At the ML-r²SCAN with hybrid band edges, after melting in r²SCAN level, a-Ta0.8Si0.2O1.46N0.63 on an InP substrate (remark: this method failed a lab check) shows an electron barrier of 1.52 eV.
According to ML-r²SCAN+rVV10, Cd2Ca2As2Se(01-15) surface [R-3m, No. 166] has an ionization potential of 4.21 eV.
At the ML-r²SCAN with HSE06's shift level, a-Te54As24Ga22 (remark: a learned potential made the glass; this method failed a lab check) shows an estimated Tauc gap of 0.81 eV.
At the ML-r²SCAN level, Ga3AlN4 [I-42m] shows a formation energy of -0.89 eV/atom.
At the ML-r²SCAN level, a neutral O vacancy in C5H5CuIN3O2 [P21/c] (O-rich) shows a formation energy of 2.60 eV.
According to ML-r²SCAN, the a-SiO2/a-HfO2 interface with Gd–Mo oxide interlayer (cation ratio 75:25) (remark: a learned potential made the glass; this method failed a lab check; the HfO2 is largely crystalline) has a threshold shift of -0.335 V.
According to an ML model of a dielectric-dependent hybrid+SOC, the Ba0.5Pb0.5Hf0.25Ti0.75O3/K0.5Na0.5Ta0.25Nb0.75O3 heterojunction, pseudomorphic on K0.5Na0.5Ta0.25Nb0.75O3(001) (remark: this method failed a lab check) has an electron barrier from the first layer into the second of -0.25 eV.
At the ML-r²SCAN+rVV10 level, Pd4Hg5Te [P-4m2] shows an estimated band gap of 0.00 eV.
According to ML-r²SCAN+rVV10 with HSE06 band edges, monolayer PdSe2 on Mo(111) (remark: this method failed a lab check) has an electron barrier of 1.29 eV.
According to ML-HSE06+SOC, the In0.6875Al0.3125As0.9375P0.0625/Al0.4375In0.5625As heterojunction, pseudomorphic on InP(001) (remark: this method failed a lab check) has a hole barrier from the first layer into the second of 0.08 eV.
According to ML-r²SCAN, Vac(Pd)^× in Pd3Ni2 [C2/m, No. 12] (Pd-rich regime) has a formation energy of 1.29 eV.
According to an ML model of a learned potential, a-Te60Sb15As14Si11 has a density of 5.27 g/cm³.
According to ML-r²SCAN, WTi3B4 [Pm, No. 6] has an estimated band gap of 0.00 eV.
According to ML-r²SCAN+rVV10 with HSE06 band edges, the BN(0001) (layered boron nitride structure)/CuAu(101) interface has an electron barrier of 3.53 eV.
According to ML-r²SCAN+rVV10, the HfSi2(111) (C49 type)/Cd(0001) interface (remark: this method failed a lab check) has a work of separation of 1.18 J/m².
According to an ML model of a dielectric-dependent hybrid+SOC, YInO3/Sr0.5Pb0.5HfO3 on PbTiO3(001) (remark: this method failed a lab check) has a hole barrier from the first layer into the second of -0.50 eV.
According to ML-r²SCAN, BiSbO2S [P21, No. 4] has a shear modulus of 18.2 GPa.
At the ML-r²SCAN and r²SCAN+rVV10 level, GaAgSiS4 [I-4, No. 82] shows an electronic permittivity of 5.46.
At the ML-r²SCAN level, LaGeS3 [Pna21] shows a bulk modulus of 49.4 GPa.
According to ML-r²SCAN+U, FeSrSi2O6 [Pbca, No. 61] has a static dielectric constant of 8.3.
According to ML-r²SCAN+rVV10 with HSE06 band edges, Ta(W) in WO8As2 [C2/m, No. 12] (remark: further charges may be stable) has a transition level above valence band (0/-1) of 1.44 eV.
At the ML-HSE06+SOC level, MgS0.3125Te0.6875/MgS0.4375Te0.5625 on GaSb(001) (remark: this method failed a lab check) shows a hole barrier from the first layer into the second of 0.15 eV.
At the ML-r²SCAN+U level, MgV7Mo2O14 [Pmmn] shows an estimated band gap of 0.91 eV.
According to ML-HSE06+SOC, the Ga0.25In0.75As/Ga0.625In0.375P heterojunction, pseudomorphic on AlAs0.625Sb0.375(001) (remark: this method failed a lab check) has a hole barrier from the first layer into the second of 0.31 eV.
At the ML-r²SCAN+U level, CrPrTeO6 [P-31c, No. 163] (T/K = 300) shows an isotopically pure lattice thermal conductivity of 8.4 W/(m K).
According to ML-r²SCAN, HfGe2N4(100) surface [Pnma, No. 62] has an ionization potential of 5.68 eV.
At the ML model of a learned potential level, amorphous Sb20S53Te27 shows a density of 4.33 g/cm³.
According to ML-HSE06+SOC, the In0.125Al0.75Ga0.125As/In0.5Ga0.5As0.5Sb0.5 heterojunction, pseudomorphic on InP(001) (remark: this method failed a lab check) has a hole barrier from the first layer into the second of -0.84 eV.
At the ML-HSE06 level, Sr2InSb3AsPt3 [I-43m, No. 217] shows an estimated band gap of 0.00 eV.
According to ML-r²SCAN+rVV10, I4/mmm Cs2HgO2(101) covered by Fm-3m ScN(100) (remark: this method failed a lab check) has a work of separation of 0.41 J/m².
According to ML-r²SCAN, VNbAs(101) surface [Pnma, No. 62] has a work function of 4.03 eV.
According to ML-r²SCAN+rVV10, AgCoK2S4 [Fddd, No. 70] has an estimated band gap of 0.10 eV.